Machine-learning estimates for known or invented materials (not calculations).

Calculations on the (107) surface of Ta3Al4 (space group I4/mmm) with ML-r2SCAN meta-GGA yield a work function φ of 4.41 eV.